Estimates, from a fitted model

Columns: ML-estimated electrical resistivity [μΩ cm]; ML-estimated heat conductivity [W/(m K)]; ML-estimated volume per atom [Å³]
In8Ir2S 231 2.39 22.6
Zr0.94S0.06H1.96 47.7 21.6 9.16
LiFeGe (P4/nmm) 266 4.27 14.25
B2SmRh2C 66 18.9 12.38
Yb2SeC 142 3.21 19.55
ErB2Pd2C 94 15.2 12.40
K0.9025Rb0.0475Ni1.86Se2 287 2.57 20.8
SrCo0.82Ni1.18As2 63 13.6 18.47
TbCo2Al2Bi 125 4.16 17.77
Sb0.25As0.75 86 3.79 23.6
Zr4SiC3 37.1 27.7 14.38
NdAl4Tl2Au 35.2 22.7 21.3
MgTaAl 50.0 13.4 17.71
CaMn2ZnCo2Si3 147 5.9 14.45
La3Pt23Si11 (Fm-3m) 77 11.0 16.09
ZnGe 24.4 28.5 18.66
LuNi2B1.3Al0.7C 51 20.0 11.41
Ni17S15 61 16.8 13.95
Eu0.55Lu0.45As 168 2.66 25.3
TlNi2Te2 66 12.4 22.4
Sr0.4Ba0.6Cu2As2 80 10.1 20.1
NdY4Ce 100 8.3 33.0
Na5Ca3N 10.1 74 33.7
ScMn 44.1 24.3 17.72